Machine-learning estimates, not calculations

## cubic LaRh$_2$(111)/fcc Al(100) junction
ML-predicted r2SCAN+rVV10 results
work of separation: 2.89 J m⁻²

## pyrochlore Gd$_2$Sn$_2$O$_7$(110)/zinc-blende AlSb(110) junction
ML-predicted r2SCAN+rVV10 results
work of separation: 0.94 J m⁻²

## fcc Au(111)/orthorhombic PtGeSe(010) junction
ML-predicted r2SCAN+rVV10 results
remark: this method failed a lab check: work of separation
work of separation: 1.11 J m⁻²

## hcp Lu(0001)/hexagonal WS$_2$(0001) junction
ML-predicted r2SCAN+rVV10 results
remark: this method failed a lab check: work of separation
work of separation: 1.69 J m⁻²

## tetragonal Ti$_5$Se$_4$(100)/orthorhombic LaYO$_3$(100) junction
ML-predicted r2SCAN+rVV10 results
remark: this method failed a lab check: work of separation
work of separation: 0.84 J m⁻²

## Im-3m W(111) on P63/mcm Sc5Ge3(0001)
ML-predicted r2SCAN+rVV10 results
work of separation: 4.36 J m⁻²

## Ca(001)/MgF$_2$(110) interface
ML-predicted r2SCAN+rVV10 results
remark: this method failed a lab check: a work of adhesion's change between two substrates
work of separation: 0.64 J m⁻²

## fcc Al(111)/orthorhombic Cr$_3$C$_2$(001) junction
ML-predicted r2SCAN+rVV10 results
work of separation: 3.94 J m⁻²

## I4/mmm La2BiO2(101) on Pm-3m FeRh(110)
ML-predicted r2SCAN+rVV10 results
work of separation: 1.88 J m⁻²

## rhombohedral NaNO$_3$(10$\bar{1}$4)/orthorhombic AlGaN$_2$(010) [wurtzite (10-10)] junction
ML-predicted r2SCAN+rVV10 results
work of separation: 0.86 J m⁻²

## tetragonal BaNb$_7$O$_9$(001)/fcc Ag(110) junction
ML-predicted r2SCAN+rVV10 results
work of separation: 1.06 J m⁻²

## monoclinic Ag$_2$ZnSiO$_4$(010)/orthorhombic Gd$_3$GaO$_6$(110) junction
ML-predicted r2SCAN+rVV10 results
work of separation: 1.86 J m⁻²

## orthorhombic BaGeO$_3$(001)/tetragonal InPS$_4$(100) junction
ML-predicted r2SCAN+rVV10 results
work of separation: 0.3 J m⁻²

## P63/mmc Ru(10-11) on I41/amd YVO4(100)
ML-predicted r2SCAN+rVV10 results
remark: this method failed a lab check: work of separation
work of separation: 1.14 J m⁻²

## rhombohedral BaSiF$_6$(11$\bar{2}$0)/cubic BaSnO$_3$(110) junction
ML-predicted r2SCAN+rVV10 results
work of separation: 0.56 J m⁻²

## tetragonal CaMoO$_4$(101)/trigonal Se(10$\bar{1}$0) junction
ML-predicted r2SCAN+rVV10 results
work of separation: 0.35 J m⁻²

## hexagonal Ti(10$\bar{1}$0)/cubic HoTl(100) junction
ML-predicted r2SCAN+rVV10 results
work of separation: 3.12 J m⁻²

## Im-3m Na(100) on I-42d ZnGeAs2(110)
ML-predicted r2SCAN+rVV10 results
remark: this method failed a lab check: work of separation
work of separation: 1.27 J m⁻²

## cubic AuZn(100)/hcp Er(10$\bar{1}$1) junction
ML-predicted r2SCAN+rVV10 results
work of separation: 3.41 J m⁻²

## tetragonal VNi$_3$(101)/AlB2-type YbSi$_2$(10$\bar{1}$1) junction
ML-predicted r2SCAN+rVV10 results
work of separation: 3.71 J m⁻²

## hexagonal C(0001)/cubic FeRh(110) junction
ML-predicted r2SCAN+rVV10 results
work of separation: 0.57 J m⁻²

## α-Pa(110)/L12 ScRh$_3$(111) junction
ML-predicted r2SCAN+rVV10 results
work of separation: 4.97 J m⁻²

## rock-salt ErAs(100)/orthorhombic Sr$_3$Sn$_2$O$_7$(100) junction
ML-predicted r2SCAN+rVV10 results
remark: this method failed a lab check: work of separation
work of separation: 1.38 J m⁻²

## bcc Ta(100)/orthorhombic Cu$_2$CdGeS$_4$(110) junction
ML-predicted r2SCAN+rVV10 results
remark: this method failed a lab check: work of separation
work of separation: 3.34 J m⁻²

## cubic CuBr(110)/orthorhombic Au$_2$O$_3$(110) junction
ML-predicted r2SCAN+rVV10 results
work of separation: 1.87 J m⁻²

## AgMg(110) on BN(110) (zinc blende structure)
ML-predicted r2SCAN+rVV10 results
remark: this method failed its lab check
work of separation: 0.99 J m⁻²

## cubic CeO$_2$(111)/orthorhombic SrCaGe(100) junction
ML-predicted r2SCAN+rVV10 results
work of separation: 1.13 J m⁻²

## F-43m ZnSe(110) on Cmm2 V2MoO8(010)
ML-predicted r2SCAN+rVV10 results
work of separation: 0.49 J m⁻²

## hexagonal LiPd(10$\bar{1}$1)/hexagonal Co(10$\bar{1}$0) junction
ML-predicted r2SCAN+rVV10 results
work of separation: 2.77 J m⁻²

## cubic Si(111)/orthorhombic InVO$_4$(010) junction
ML-predicted r2SCAN+rVV10 results
work of separation: 2.27 J m⁻²

## Ti(0001)/NiSi$_2$(111) interface
ML-predicted r2SCAN+rVV10 results
remark: this method has passed no lab check, and failed one on pairs that react
work of separation: 3.97 J m⁻²

## cubic CoAl(110)/tetragonal Co$_2$B(101) junction
ML-predicted r2SCAN+rVV10 results
work of separation: 4.42 J m⁻²